Formula; Symmetry; Theory; G-modulus [GPa]
Ni15Sb4Ti; P4/mmm; ML-r²SCAN+rVV10; 78
CaHf2O5; Cmcm; ML-r2SCAN meta-GGA; 54
Ga4Ir3Sm2Sn; P-4m2; ML-r2SCAN meta-GGA; 29.9
Cr3CuLa3; Cmcm; ML-r2SCAN meta-GGA; 18.9
Sr2YF7; P21/c; ML-r2SCAN meta-GGA; 36.2
GaH3K; P4/mbm; ML-r²SCAN+rVV10; 12.7
AgClTe3Y2; P2_1/m; ML-r²SCAN+rVV10; 17.5
B4Be4F21Li; P1; ML-r2SCAN meta-GGA; 8.6